Estimated by a model fitted to DFT

[surrogate r2SCAN+rVV10] R-3m Bi(0001) on I41md NbP(101): work of separation = 1.07 J/m²